Values estimated by a neural network for real and hypothetical materials

Task: estimate the ML-r2SCAN, without spin-orbit coupling, over all directions result for ordered Ba<sub>0.5</sub>Ca<sub>0.5</sub>Hf<sub>2</sub>CdO<sub>6</sub> [P-1].
Answer: electron effective mass 0.49 m0

Q: What does ML-r2SCAN+rVV10 give for Cl4 H26 N2 O2 P12 Pt1 [P-1]?
A: The electron effective mass is 3.1 m0.

Task: estimate the ML-r2SCAN result for Ca2 S1 Si3 [R-3m].
Answer: electron effective mass 0.32 m0

Q: What does ML-r2SCAN+rVV10 give for Cu1 K3 Na1 O3 Rb1 [P2<sub>1</sub>]?
A: The electron effective mass is 0.74 m0.